Rough figures, taken from calculations and perturbed at random.

In this work, the migration barrier (within the (0 0 1) plane) for migration of the Ge interstitial in hexagonal BN (q = +2) at the approximate HSE level is about 0.9 eV.
For vacancy-assisted diffusion of substitutional Sn on Si sites in 3C-SiC (q = -1, unpaired electrons: 1) (remark: The final single points moved r2SCAN's barrier by -0.13 eV, so it depends on the k-points, or on which electronic state a run finds; At the lowest form or the saddle a carrier is only weakly bound, and spreads over much of the supercell), we find the approximate HSE migration barrier (in all three dimensions) to be about 4.6 eV.
Within approximate HSE, the migration barrier (in all three dimensions) for vacancy-assisted diffusion of substitutional C on O sites in bixbyite Y2O3 (q = 0) comes to 3.09 eV.
When migration of the H interstitial in monoclinic HfO2 (q = +1) is treated with approximate HSE, the migration barrier (within the (1 0 0) plane) is about 0.66 eV.
Entry for migration of the Ge interstitial in ordered ferroelectric Hf0.5Zr0.5O2 (q = 0): approximate r²SCAN migration barrier (along [0 0 1]) = 1.4 eV.
As for migration of the F interstitial in rhombohedral LaAlO3 (q = +1) (remark: r2SCAN's barrier changed by +0.34 eV from the smaller supercell to the larger, so it may not be converged in the cell's size; At the highest saddle the closed shell isn't the lowest electronic state), the migration barrier (within the (0 0 1) plane) with approximate r²SCAN comes out at 2.21 eV.
